Estimated by a model fitted to DFT

| crystal | space group | system | theory | remark | result |
|---|---|---|---|---|---|
| α-quartz SiO2 | P3221 | Sc_Si substitution beside phosphorus on the silicon site | ML-HSE06 | - | neutral complex dissociation energy 6.52 eV |
| monoclinic zirconium dioxide | P21/c | defect pair of zirconium-site silicon and vanadium in an interstitial position | ML-estimated hybrid DFT (HSE06) | shallow levels aren't counted | (2+/+) defect level above the top of the valence band 3.19 eV |
| α-Al2O3 | R-3c | Be atom occupying an Al site next to Se substituting for O | surrogate HSE06 | shallow levels aren't counted | transition level above valence band (+2/+1) 1.3 eV |
| monoclinic HfO2 | - | F at an interstitial site with Nb occupying one Hf site as its nearest neighbour | ML-HSE06 | shallow levels aren't counted | transition level for +1/0 relative to the VBM 0.9 eV |
| wurtzite AlN | - | first-neighbour pair formed by Li at an interstitial site and the Fe-on-Al substitution | ML-predicted HSE06 | - | reaction energy gain for Fe_Al(-1) + Li_i(+1) → Fe_Al–Li_i(0) 1.08 eV |
| HfZrO4 | Pc | Y on Hf's site next to a vacancy of Zr, an ordered alloy | ML-estimated HSE06 | - | binding energy associated with Y_Hf(-1) + v_Zr(-2) → Y_Hf–v_Zr(-3) 0.1 eV |
| SiC | P63mc | vacancy-mediated Bi diffusion, 4H, on C's site, paired with a vacancy of C, charge 0 | surrogate r2SCAN | - | migration barrier 5.31 eV |